# Machine-learning estimates for known or invented materials

an ML model of the study of a defect (r2SCAN, against HSE06's band edges, with one trapped carrier's self-interaction removed) predicts that Li in an interstitial position in SnGe2O6 (C2/c) (remark: further charges may be stable) has a defect's formation energy in mid-gap, under the growth that favours it of -1.1 eV.

ML-r2SCAN meta-GGA gives the RaZrSb (100) surface (I4/mmm) a surface energy of 0.6 J/m2.

ML-r2SCAN meta-GGA predicts that NbB2 on InAs(001) has an interface energy of 1.4 J/m².

ML-r2SCAN meta-GGA gives ZnCu2SiTe2Se2 (P1) a formation energy of -0.3 eV/atom.

ML-r2SCAN meta-GGA predicts that Na2BiNbO6 (P21/c) (at 300 K) has an isotopically pure lattice thermal conductivity of 4 W/(m K).

ML-r2SCAN on a learned potential's paths gives Mn migration by the interstitial mechanism in Mn3Ge (Pm-3n) (path: the easiest) a migration barrier of 0.5 eV.

ML-r2SCAN+rVV10 with HSE06 band edges gives a film of Zn (0001) on WO3 (−101) an electron barrier of 0.1 eV.

ML-r2SCAN meta-GGA gives the (110) surface of Y3SbO3 (C2/m) an ionization energy of 3.2 eV.

ML-r2SCAN+rVV10 gives a-Pb0.55Si0.45O1.45 (remark: a learned potential made the glass) a formation energy of -2.2 eV/atom.

ML-r2SCAN+rVV10 predicts that a-P33Se67 (remark: a learned potential made the glass) has a Young's modulus of 14 GPa.

ML-r2SCAN meta-GGA predicts that the Ir3Ti5 (201) surface (P4/mmm) has a work function of 4.0 eV.

ML-r2SCAN+U predicts that Cs2Ba3Na3Si3AgO12 (P-42c) has a shear modulus of 32 GPa.

ML-r2SCAN, quasi-harmonic to first order gives Sr2Sb2Se5 (Ima2) a mean linear thermal expansion at 300 K by r2SCAN of 16 10⁻⁶/K.

ML-r2SCAN+rVV10 gives a CoF2 (100)/BaSnO3 (110) junction (remark: this method failed a lab check) a work of separation of 2.1 J/m².

ML-r2SCAN meta-GGA gives TiSi3 (Pm-3m) a predicted band gap of 0.0 eV.

ML-DD-RSH-CAM gives a Cs vacancy in IrMnCsH6 (P21/c) (remark: further charges may be stable) a transition level above valence band (0/-1) of 1.7 eV.